Estimates, from a fitted model

# ML-estimated band gap [eV]
SrAg2GeTe4 = 0.8
ZnWF6 = 2.6
K6Cl4O = 4.1
GeBr1.2H0.8 = 3.2
Cd0.43Mg0.57O = 4.0
Rb2SnMnBr6 = 2.5
SrInGaO4 = 3.7
RuPb0.9Sr0.1O3 = 0.35
CeTmTe3 = 0.65
Rb2PdS2 = 1.8
Zn0.74Co0.26O = 3.1
Ag2Mg(CO3)2 = 3.7
Nb5IO7 (space group P21/c) = 0.54
Mg2Ge0.73Si0.27 = 0.71
ZnGe0.95Si0.05P2 = 2.0
CsI0.95F0.05 = 6.0
Pr1.65Mn0.35O2.28N0.66 = 1.5
LiNb0.47Ta0.53O3 = 4.0
OS = 3.5
K3Er(PO4)2 = 7.4
Cu0.61Ga0.4375Al0.1875Ge0.385S2 = 2.4
Ba0.1Ca1.9OSb2Zn2 = 0.9
AgBiSeO0.2Te0.8 = 0.28
Al0.02Ga0.98As = 1.4
Al0.94Ga0.06As = 2.2
Al0.1Fe0.9Re2O6 = 0.53
TbFe2InO6 = 1.8
BeSiSb2 = 1.2
Tm2CdTe4 = 1.2
Eu2VZnO6 = 1.9
K2Sb0.1Pt0.9F6 = 3.2
Ca2BaTeO6 = 4.2